crystal & symmetry & theory & unscreened plasma frequency [eV] \\
\hline
V-Cr-Pt compound VCrPt & No. 99 & ML-r2SCAN & 3.52 \\
Ti-Zn-Fe-Ni compound Ti$_{6}$ZnFe$_{3}$Ni$_{3}$ & No. 183 & ML-r2SCAN & 2.18 \\